Rough figures, taken from calculations and perturbed at random.

Property: ε(3+/2+) − Ev; system: nitrogen incorporated on the oxygen sublattice adjacent to scandium incorporated on the zirconium sublattice in m-ZrO2 (remark: the host may rearrange around N_O–Sc_Zr(+3)); approximate PBE0 value: 2.4 eV.
For a system consisting of Mg on Zr's site next to N on O's site in monoclinic ZrO2 (P21/c), the approximate hybrid DFT (HSE06) ε(3+/2+) − Ev is about 1.82 eV.
Approximate DFT (r2SCAN) | a gold substitutional adjacent to an interstitial oxygen atom in diamond cubic Si (Fd-3m, No. 227) | ε(+/0) − Ev | about -0.51 eV
Density functional theory with approximate PBE0 puts the ε(2+/0) − Ev for carbon incorporated on the oxygen sublattice in α-Al2O3 at 3.66 eV.
Based on approximate DFT (r2SCAN), the ε(−/2−) − Ev for iron incorporated on the titanium sublattice in tetragonal SrTiO3 (remark: sensitive to the host's soft mode; the perfect host can distort, which the reference lacks) is estimated at 2.72 eV.
With approximate hybrid DFT (HSE06), the ε(3−/5−) − Ev for a lanthanum–oxygen divacancy in hexagonal La2O3 (remark: v_La–v_O(-5) may not be converged) is 4.7 eV.
When beryllium incorporated on the gallium sublattice adjacent to a gallium monovacancy in β-Ga2O3 (remark: Be_Ga–v_Ga(0) can rearrange into a lower defect; Be_Ga–v_Ga can rearrange into a lower defect) is treated with approximate PBE0, the ε(0/2−) − Ev is about 2.4 eV.
The value we adopt for the approximate DFT (r2SCAN) ε(2−/3−) − Ev of Ca on Al's site next to Ge on Al's site in alpha-Al2O3 (R-3c) (remark: some electrons of Ca_Al–Ge_Al(-3) may be the host's own) is about 6.89 eV.
Our approximate PBE0 estimate of the ε(0/−) − Ev for oxygen incorporated on the fluorine sublattice adjacent to a fluorine self-interstitial in CaF2 (Fm-3m, No. 225) is 4.4 eV.
For the ε(0/−) − Ev for N on O's site next to Zr on Si's site in alpha-quartz SiO2 (P3221), the approximate DFT (r2SCAN) value is 2.15 eV.
Q: What is the approximate hybrid DFT (HSE06) ε(2+/0) − Ev for F on O's site next to F on O's site in cubic Sc2O3 (Ia-3)? A: 5.16 eV.
[approximate hybrid DFT (HSE06)] The ε(+/0) − Ev for boron incorporated on the silicon sublattice adjacent to an interstitial oxygen atom in 4H-SiC (remark: B_Si–O_i(+1) can rearrange into a lower defect; B_Si–O_i can rearrange into a lower defect) is 0.50 eV.
The ε(2+/0) − Ev for C on O's site next to Sr on Zr's site in monoclinic ZrO2 (P21/c), according to approximate PBE0, is 3.8 eV.
